ML estimates for possibly hypothetical materials (not first-principles results):

According to ML-r2SCAN, Sr2MgS3 [P-3m1] has a F_vib(600 K) of -144 meV atom⁻¹.
According to ML-r2SCAN, TiCo2Si2 [I4/mmm] has a F_vib(600 K) of -69 meV atom⁻¹.
At the ML-r2SCAN+rVV10 level, Al2Sn2As2WSe5 [P3m1] shows a F_vib(600 K) of -168 meV atom⁻¹.
According to ML-r2SCAN+rVV10, Mg4Zn3HgSe4O4 [P63/mmc] has a F_vib(600 K) of -114 meV atom⁻¹.
According to ML-r2SCAN, IrPTe [P2_13] has a F_vib(600 K) of -112 meV atom⁻¹.
At the ML-r2SCAN level, NbNiPd2 [Pmmn] shows a F_vib(600 K) of -155 meV atom⁻¹.
According to ML-r2SCAN+rVV10, ZnAl4Sb4Se [R3m] has a F_vib(600 K) of -155 meV atom⁻¹.
At the ML-r2SCAN+U level, Ra2NiWO6 [Fm-3m] shows a F_vib(600 K) of -81 meV atom⁻¹.
At the ML-r2SCAN level, NaCuAlF6 [P321] shows a F_vib(600 K) of -68 meV atom⁻¹.
According to ML-r2SCAN, TiGa2Fe11SiSe6 [R-3m] has a F_vib(600 K) of -134 meV atom⁻¹.
At the ML-r2SCAN level, Pb5V3O13 [P63/m] shows a F_vib(600 K) of -102 meV atom⁻¹.
At the ML-r2SCAN level, Mg2FeB3Te6O2 [P-1] shows a F_vib(600 K) of -114 meV atom⁻¹.
At the ML-r2SCAN level, double perovskite Ba2YOsO6 shows a F_vib(600 K) of -88 meV atom⁻¹.
According to ML-r2SCAN+U, MnGeO3 [P1] has a F_vib(600 K) of -37 meV atom⁻¹.
According to ML-r2SCAN+U, Cs6Ba6U3Mn4Co3O26 [P6_3mc] has a F_vib(600 K) of -117 meV atom⁻¹.
According to ML-r2SCAN+U, Ba2FeAl3O8 [P2_1] has a F_vib(600 K) of -46 meV atom⁻¹.